ML-DD-r2SCANH with spin-orbit coupling gives GeP2Sr5 (C2/c, No. 15) a predicted band gap of 0.77 eV.
ML-DFT-HSE06 gives NaCaNpO3 (Cmcm) a predicted band gap of 1.38 eV.
ML-DFT-HSE06 predicts that C13H9AlRhBr6N (P-1) has a predicted band gap of 2.91 eV.
ML-DFT-HSE06 predicts that K3NbO3S (P21/m, No. 11) has a predicted band gap of 4.75 eV.